Estimated by a model fitted to DFT

Q: What does surrogate r2SCAN+rVV10 give for LaH₂(110) (Fm-3m) on a CuInS₂(110) (I-42d) substrate (remark: this method failed a lab check: work of separation)?
A: The ideal work of separation (W_sep) is 1.87 J m-2.

Q: What does surrogate r2SCAN+rVV10 give for Ba₃SnO(100) (Pm-3m) on a PdCu₃(100) (Pm-3m) substrate?
A: The ideal work of separation (W_sep) is 2.12 J m-2.